Properties predicted by machine learning (not simulated directly):

- BaV2 [Pnma]: ML-DFT-r2SCAN estimated VBM–CBM gap 0.0 eV
- Cu6Sn5Yb3 [Immm]: ML-DFT-r2SCAN estimated VBM–CBM gap 0.0 eV
- Ca9Nb3Pt3O8 [P-3m1]: ML-DFT-r2SCAN estimated VBM–CBM gap 0.0 eV
- Al18Ge7La6Nb7 [C2/c]: ML-DFT-r2SCAN estimated VBM–CBM gap 0.0 eV
- GaMgSbTe [Pmn2_1]: ML-r2SCAN+rVV10 estimated VBM–CBM gap 1.2 eV
- P2V3 [P4/m]: ML-DFT-r2SCAN estimated VBM–CBM gap 0.0 eV
- CuInSn4 [C2/c]: ML-DFT-r2SCAN estimated VBM–CBM gap 0.0 eV
- BaF12K6 [R-3m]: ML-DFT-r2SCAN estimated VBM–CBM gap 0.7 eV
- RbS2Sc [C2/c]: ML-DFT-r2SCAN estimated VBM–CBM gap 2.8 eV
- Ge5TbY3 [P6_3/mcm]: ML-DFT-r2SCAN (remark: 4f levels left out) estimated VBM–CBM gap 0.0 eV
- C3HfTi2 [Immm]: ML-DFT-r2SCAN estimated VBM–CBM gap 0.0 eV
- Ti2NbGe6 [C222]: ML-DFT-r2SCAN estimated VBM–CBM gap 0.0 eV
- CaPdSi3 [I4mm]: ML-DFT-r2SCAN estimated VBM–CBM gap 0.0 eV
- Ca2FePtRu2Si4 [R3m]: ML-DFT-r2SCAN estimated VBM–CBM gap 0.0 eV
- Zr6Al3O [Cmc21]: ML-DFT-r2SCAN estimated VBM–CBM gap 0.0 eV
- CaSiZr3 [P6/mmm]: ML-DFT-r2SCAN estimated VBM–CBM gap 0.0 eV
- Ti2Ir5Zn12 [R-3m]: ML-DFT-r2SCAN estimated VBM–CBM gap 0.0 eV
- InPtS6V [C2/m]: ML-r2SCAN+rVV10 estimated VBM–CBM gap 0.2 eV
- CaMn4O5 [I4/m]: ML-DFT-r2SCAN estimated VBM–CBM gap 1.8 eV
- Cu2HfO3 [C2/m]: ML-r2SCAN+rVV10 estimated VBM–CBM gap 1.6 eV
- Hf2NSc3 [R-3m]: ML-DFT-r2SCAN estimated VBM–CBM gap 0.0 eV
- La2GeTe7 [Cmm2]: ML-vdW-DF-cx estimated VBM–CBM gap 0.0 eV
- Bi2Li2O5 [R-3m]: ML-DFT-r2SCAN estimated VBM–CBM gap 0.0 eV
- F6HfInNb [P2_1/c]: ML-DFT-r2SCAN estimated VBM–CBM gap 1.3 eV